## (111) CrRh$_{14}$Au surface (P4/mmm)
ML-RPBE results
surface energy: 1.8 J/m²

## Li2BeSiTe4 (I-4)
ML-HSE06 results
predicted band gap: 2.2 eV

## a-Si0.81Ti0.13Ta0.06O1.853N0.118
an ML model of a learned potential results
density: 2.6 g/cm³

## amorphous germanium-tellurium-sulfur (12 at.% Ge, 10 at.% Te and 78 at.% S)
an ML model of a learned potential results
density: 2.7 g/cm³